Estimates, from a fitted model

For each compound: ML-estimated Poissons ratio; ML-estimated shear modulus [GPa]; ML-estimated thermal conductivity [W/(m K)]; ML-estimated θ_D [K]; ML-estimated bulk modulus K [gigapascals]
B₂GaMn₂: 0.20, 94, 11.6, 560, 129
Cu₂Ni₂Sn: 0.33, 53, 55, 310, 141
germanium dichloride: 0.27, 9.1, 1.57, 180, 19.2
Eu4Zr2SnGe2C: 0.24, 39.8, 1.57, 240, 64
Zr₀.₉Ho₀.₁: 0.32, 36.0, 12.5, 260, 82
Y3Si2 (space group P4/mbm): 0.21, 54, 3.08, 370, 76
La₁₃Ce₂: 0.27, 13.9, 8.8, 140, 25.5
Rh₀.₉Ni₂.₁FeB₂: 0.31, 96, 13.4, 460, 238
Ti₂V₂PC₃: 0.21, 162, 21.6, 800, 229
Dy₂SrB₂Se₇: 0.29, 20.9, 1.00, 220, 45.6
Ca13Sr2: 0.30, 7.9, 77, 210, 16.9
Y₆Nb₅: 0.33, 27.5, 14.5, 230, 74
Dy2CdGa2O7: 0.32, 62, 4.13, 420, 160
MoGe: 0.25, 107, 10.3, 480, 197
GaH10S0.4N0.6O2: 0.30, 6.4, 1.57, 280, 12.7
CsKLi₃BO₄: 0.29, 22.3, 1.28, 360, 45.7
Fe₀.₉₉O₀.₉₄Se₀.₀₆: 0.33, 52, 4.20, 430, 152
Ba₀.₀₄Sr₀.₉₆F₂: 0.29, 34.0, 5.6, 370, 69
CsGa: 0.27, 6.8, 1.18, 130, 13.6
Ti₃Al₁.₁C₁.₀₆O₀.₇₄: 0.21, 117, 19.2, 670, 174
Ba₀.₉₂Ni₄Sb₅.₂₆Sn₆.₇₄: 0.27, 43.2, 17.2, 260, 84
Y₁₁Ga₃C₈: 0.24, 56, 8.7, 400, 95
Ti2H3S2N3: 0.28, 24.0, 4.86, 370, 39.8
Nd₂GaNbO₇: 0.29, 73, 1.26, 450, 155